Output of a DFT surrogate for known or invented materials (not simulated directly).

With ML-r2SCAN, we obtain for chromium tantalum nitride (Cr2TaN4) (No. 12) a fractional change in magnetic moment per fractional change in volume of 0.9. Calculations on K2P2O5Cl2 (No. 15) with ML-r2SCAN yield a summed IR intensity ΣI_IR of 5023 km/mol. With ML-r2SCAN shifted to the HSE06 gap, we obtain for TlYP4O12 (No. 14) an optical birefringence (λ → ∞) of 0.018. Calculations on La6Rh2Ag (P-31m) with ML-r2SCAN yield an imaginary part of the interband dielectric function at 0.75 eV of 54. With ML-r2SCAN, we obtain for Ba3Ga2N4 (Pnna) an average energy of the polar longitudinal-optic modes of 41 meV. Calculations on CuNi8As16Ru3 (No. 12) with ML-r2SCAN yield an imaginary part of the interband dielectric function at 0.5 eV of 47. With ML-r2SCAN, we obtain for the La-In-Eu compound La4InEu3 (No. 25) an rms Fermi velocity ⟨v_F²⟩^(1/2) of 1.7 ×10⁵ m/s. Calculations on the Au-Mg-Ag-Zn compound AuMgAgZn2 (No. 44) with ML-r2SCAN yield an imaginary relative permittivity (2nk) at 633 nm of 17. Calculations on YGaTeSe (R3m) (at 300 K) with ML-r2SCAN+rVV10 yield a lattice thermal conductivity along the c axis of 1.6 W m-1 K-1. With ML-r2SCAN+rVV10, we obtain for K3Rb2TlBr6 (C2/m) a m*_DOS,h of 7 m₀. Calculations on Mg4Rh7Bi6 (Im-3m) with ML-r2SCAN yield a lowest bulk plasmon energy of 16 eV. Calculations on calcium lanthanum palladium sulfide (CaLaPd2S2) (No. 146) with ML-r2SCAN yield an imaginary part of the interband dielectric function at 0.75 eV of 3.3.